1. Ta2FeNiSn2 in I-42d, Ni vacancy: ML-r2SCAN with HSE06 band edges (remark: further charges may be stable) trap level E_t − E_v (1+/0) 0.68 eV
2. osmium sesquisilicide in Pbcn, No. 60, H_i: ML-HSE (remark: further charges may be stable) trap level E_t − E_v (1+/0) 1.47 eV
3. C5H8N2S in Cmcm, No. 63, H_N: ML-HSE (remark: further charges may be stable) trap level E_t − E_v (1+/0) 0.37 eV
4. Ta3GdO9 in Pnma, No. 62, Cl_O: ML-r2SCAN with HSE06 band edges (remark: further charges may be stable) trap level E_t − E_v (1+/0) 4.26 eV